## Mg₄Ga₆NiPd₂Rh₃ (P2)
ML-r²SCAN results
E_coh: 3.90 eV atom⁻¹